Machine-learning estimates, not calculations

crystal	case	functional	remark	result
monoclinic HfO2	Sr substitutional on Hf adjacent to a Cd substitutional on Hf	surrogate HSE06	shallow levels aren't counted	(+/0) defect level above the top of the valence band 0.39 eV
w-AlN	S substitutional on N adjacent to a La substitutional on Al	surrogate HSE06	shallow levels aren't counted	(+/0) defect level above the top of the valence band 5.11 eV
corundum (Al2O3)	C in an interstitial position adjacent to a Se substitutional on O	ML-predicted HSE06	shallow levels aren't counted	(0/−) defect level above the top of the valence band 5.3 eV